formula & space group & theory & valence-band hole effective mass [m₀] \\
\hline
AuAsSe & P2_1/c, monoclinic & ML-r²SCAN+rVV10 & 0.5 \\
IrPTe & Pbca, orthorhombic & ML-DFT (r2SCAN) & 0.5 \\
Rb2SeF6 & P222, orthorhombic & ML-DFT (r2SCAN) & 15 \\
CeTeF & P4/nmm, tetragonal & ML-DFT (r2SCAN) & 3 \\
HgRb2Br3 & Pnma, orthorhombic & ML-r²SCAN+rVV10 & 4 \\
Gd2Mg3In6Br9N7 & P1 & ML-r²SCAN+rVV10 & 2.5 \\
VYSbO6 & Cc, monoclinic & ML-r²SCAN+U & 12 \\
CdAgFrCl4 & P6_3/m, hexagonal & ML-r²SCAN+rVV10 & 3 \\
C4H8N2O4 & Pbca, orthorhombic & ML-r²SCAN+rVV10 & 6 \\
Na6HfFe6SnO16 & Imm2 & ML-r²SCAN+U & 2.1 \\
NbRb2I4F2 & C2/m, monoclinic & ML-r²SCAN+rVV10 & 12 \\
AlTiMg2La3Ba2S11 & Pbam, orthorhombic & ML-r²SCAN+rVV10 & 10 \\
BaHf4Sn3S12 & P3 & ML-DFT (r2SCAN) & 0.9 \\
In4KI5 & I4/m, tetragonal & ML-r²SCAN+rVV10 & 0.4 \\
Ag3Sc3Y2P4O19 & I4/m, tetragonal & ML-DFT (r2SCAN) & 9 \\
Li2WO4·H2O & Ama2, orthorhombic & ML-DFT (r2SCAN) & 9 \\